ML-DFT (r2SCAN) gives Ir3In (Pm-3m) an interband ε2 (1.5 eV) of 44.6.
ML-DFT (r2SCAN) predicts that Fe2P6RhSi3Tb (P-6m2) has an interband ε2 (1.5 eV) of 13.8.
ML-DFT (r2SCAN) gives LaMgAuAl2 (I4/mmm) an interband ε2 (1.5 eV) of 21.9.
ML-DFT (r2SCAN) predicts that TaV2B6 (P6/mmm) has an interband ε2 (1.5 eV) of 24.7.
ML-DFT (r2SCAN) predicts that YPdPtAl (F-43m) has an interband ε2 (1.5 eV) of 11.4.
ML-DFT (r2SCAN) predicts that YCuAl<sub>2</sub> (Cmcm) has an interband ε2 (1.5 eV) of 25.0.
ML-DFT (r2SCAN) gives Gd<sub>2</sub>SiSn<sub>3</sub>Ge<sub>2</sub>Rh<sub>2</sub> (P4/mmm) an interband ε2 (1.5 eV) of 28.9.
ML-DFT (r2SCAN) gives Hf<sub>4</sub>MgZr<sub>4</sub>ZnNi<sub>6</sub> (P3m1) an interband ε2 (1.5 eV) of 22.8.
ML-DFT (r2SCAN) predicts that SrRuGa<sub>2</sub> (R-3m) has an interband ε2 (1.5 eV) of 18.2.
ML-r²SCAN+rVV10 gives Sr<sub>6</sub>AgIr (Amm2) an interband ε2 (1.5 eV) of 14.1.
ML-DFT (r2SCAN) gives Ca<sub>3</sub>Ag<sub>2</sub>Zn<sub>9</sub> (Immm) an interband ε2 (1.5 eV) of 24.4.
ML-DFT (r2SCAN) predicts that La<sub>2</sub>MnIn<sub>8</sub>CoPt<sub>4</sub> (R-3m) has an interband ε2 (1.5 eV) of 22.5.